Formula; Symmetry; Method; ε(0)
Li2CdSiS4; I-4; ML-r2SCANh; 7.1
trigonal RbH₂TbV₂O₈; P-3m1; ML-r²SCAN; 8.7
Pb2Bi2O7; Cc; ML-r2SCAN+U, with HSE06's ε∞; 38.9
rhombohedral Hg₃CrO₆; R3m; ML-r2SCAN and r2SCAN+rVV10; 11.3